Estimated by a model fitted to DFT

La(001) on Sc-ended ScB2(0001) (aluminium diboride structure) by ML-r²SCAN+rVV10 (remark: this method has passed no lab check, and failed one on pairs that react) → interfacial work of separation 1.9 J m-2
NbAs (001) [I4₁md] deposited on MoC (10-10) [P-6m2] by ML-r²SCAN+rVV10 → interfacial work of separation 5.17 J m-2
SrBiO₃ (011) [P2₁/c] deposited on CaSnF₆ (01-12) [R-3] by ML-r²SCAN+rVV10 → interfacial work of separation 0.69 J m-2
MgRh₂O₄ (111) [Fd-3m] deposited on AlN (10-10) [P6₃mc] by ML-r²SCAN+rVV10 → interfacial work of separation 2.55 J m-2
TiC (100) [Fm-3m] deposited on ScPtSb (100) [F-43m] by ML-r²SCAN+rVV10 (remark: this method failed a lab check: work of separation) → interfacial work of separation 1.63 J m-2
LaBi (100) [Fm-3m] deposited on LaPt₂ (111) [Fd-3m] by ML-r²SCAN+rVV10 → interfacial work of separation 1.73 J m-2
Na (110) [Im-3m] deposited on V₂AlC (10-10) [P6₃/mmc] by ML-r²SCAN+rVV10 → interfacial work of separation 0.94 J m-2
Ca (111) [Fm-3m] deposited on AlInP₂ (100) [P-4m2] [zincblende (110)] by ML-r²SCAN+rVV10 (remark: this method failed a lab check: work of separation) → interfacial work of separation 1.84 J m-2
Im-3m Na(110) on Fm-3m ScSe(100) by ML-r²SCAN+rVV10 → interfacial work of separation 0.48 J m-2
Mo (110) in contact with C-terminated Ti₃AlC (001) by ML-r²SCAN+rVV10 (remark: this method has passed no lab check, and failed one on pairs that react) → interfacial work of separation 4.38 J m-2
PbTiO₃ (100) [Pm-3m] deposited on SiS₂ (110) [Ibam] by ML-r²SCAN+rVV10 → interfacial work of separation 0.37 J m-2
TaMoN (001) [P4/nmm] deposited on TaC (100) [Fm-3m] by ML-r²SCAN+rVV10 → interfacial work of separation 3.91 J m-2
Bi (0001) in contact with BeO (11−20) by ML-r²SCAN+rVV10 (remark: this method failed a lab check: a work of adhesion's change between two substrates) → interfacial work of separation 0.29 J m-2
LiI (100) [Fm-3m] deposited on BaSnO₃ (110) [Pm-3m] by ML-r²SCAN+rVV10 → interfacial work of separation 0.86 J m-2
Na (110) [Im-3m] deposited on Mo (100) [Im-3m] by ML-r²SCAN+rVV10 → interfacial work of separation 1.25 J m-2
Ta (100) [Im-3m] deposited on Cu₃PSe₄ (110) [Pmn2₁] by ML-r²SCAN+rVV10 (remark: this method failed a lab check: work of separation) → interfacial work of separation 3.53 J m-2
HfGeO₄ (001) [I4₁/a] deposited on Ba₂HfS₄ (001) [I4/mmm] by ML-r²SCAN+rVV10 → interfacial work of separation 0.83 J m-2
TbMg (110) [Pm-3m] deposited on Sr₄As₂O (001) [I4/mmm] by ML-r²SCAN+rVV10 (remark: this method failed a lab check: work of separation) → interfacial work of separation 0.76 J m-2
LuRh₂ (110) [Fd-3m] deposited on HgCdTe₂ (100) [P-4m2] [zincblende (110)] by ML-r²SCAN+rVV10 (remark: this method failed a lab check: work of separation) → interfacial work of separation 2.11 J m-2
ZrRu (100) [Pm-3m] deposited on LaOCl (001) [P4/nmm] by ML-r²SCAN+rVV10 (remark: this method failed a lab check: work of separation) → interfacial work of separation 0.99 J m-2
Bi₄Se₃ (0001) [R-3m] deposited on Co (111) [Fm-3m] by ML-r²SCAN+rVV10 → interfacial work of separation 1.42 J m-2
Pt₂B (0001) [P6₃/mmc] deposited on TiSi (110) [Pnma] by ML-r²SCAN+rVV10 → interfacial work of separation 3.47 J m-2
Ca₂Si (100) [Pnma] deposited on Si₂N₂O (010) [Cmc2₁] by ML-r²SCAN+rVV10 → interfacial work of separation 2.57 J m-2
Pt₂Ge₃ (100) [Pnma] deposited on K₂PtS₂ (011) [Immm] by ML-r²SCAN+rVV10 (remark: this method failed a lab check: work of separation) → interfacial work of separation 0.87 J m-2